Formula & Symmetry & Theory & Mean ε2 over 800–2500 nm (interband only, no Drude term) \\
\hline
Ag$_{2}$ScLa & P4/mmm, #123 & ML-DFT (r2SCAN) & 30.5 \\
Ti2TeSe3 & Pm & ML-r2SCAN+rVV10 & 18.1 \\
AuYTiHf & P$\bar{6}$m2, #187 & ML-DFT (r2SCAN) & 40.6 \\
ZrSc$_{5}$Mn$_{7}$Si$_{7}$Ag$_{4}$Ir$_{14}$ & P3m1, #156 & ML-DFT (r2SCAN) & 27.7 \\
CaRhBi2 & P4/nmm & ML-r2SCAN+rVV10 & 30.8 \\
Mn$_{2}$NaCs$_{3}$Cl$_{9}$ & P$\bar{3}$m1, #164 & ML-r2SCAN+U+rVV10 & 0.9 \\
GaY$_{4}$Te$_{2}$S & P2/m, #10 & ML-DFT (r2SCAN) & 13.8 \\
InAgScLa & F$\bar{4}$3m, #216 & ML-DFT (r2SCAN) & 34.0 \\
VHf$_{15}$ & Pm$\bar{3}$m, #221 & ML-DFT (r2SCAN) & 42.2 \\
AlPdBi & Pnma, #62 & ML-DFT (r2SCAN) & 40.8 \\
Ir$_{4}$La$_{8}$Ca & C2/m, #12 & ML-DFT (r2SCAN) & 33.9 \\
In$_{9}$Zn$_{3}$Mg$_{2}$Sr$_{22}$ & P3m1, #156 & ML-DFT (r2SCAN) & 34.4 \\
Al$_{9}$Hf$_{3}$TeS$_{12}$ & P$\bar{3}$1m, #162 & ML-DFT (r2SCAN) & 5.0 \\
Pd2AgZn3 & P4/mmm & ML-DFT (r2SCAN) & 24.3 \\
IrAu3B2 & C2/m & ML-DFT (r2SCAN) & 33.5 \\
Pt$_{2}$PdTi$_{9}$Ba$_{3}$ & I4$_{1}$/amd, #141 & ML-DFT (r2SCAN) & 35.7 \\
Au$_{2}$Rh$_{6}$Ag$_{5}$In$_{6}$ & Pm, #6 & ML-DFT (r2SCAN) & 37.2 \\
ScIr2Ge2 & P4/mbm & ML-DFT (r2SCAN) & 24.0 \\
Ru$_{6}$Co$_{3}$Yb$_{2}$ & Pnnm, #58 & ML-DFT (r2SCAN) & 67.4 \\
In$_{5}$Ir$_{2}$Al$_{4}$ & P2/m, #10 & ML-DFT (r2SCAN) & 55.0 \\
Y$_{6}$AlGe$_{13}$Ir$_{9}$Ru$_{5}$ & P$\bar{4}$m2, #115 & ML-DFT (r2SCAN) & 27.2 \\
CuIr$_{2}$MgSc$_{4}$ & P4/mbm, #127 & ML-DFT (r2SCAN) & 32.5 \\
Zn$_{3}$CdCa$_{2}$ & Cmmm, #65 & ML-DFT (r2SCAN) & 32.1 \\
AlTi$_{2}$Sb$_{3}$ & P$\bar{4}$m2, #115 & ML-DFT (r2SCAN) & 17.7 \\